Machine-learning estimates, not calculations

ML-predicted r2SCAN+rVV10 gives the YSi (010)/Ti2N (210) interface a work of interfacial separation of 2.4 J/m2.
ML-predicted r2SCAN+rVV10 predicts that the CoB (210)/BaZnOS (010) interface (remark: this method failed a lab check: work of separation) has a work of interfacial separation of 0.93 J/m2.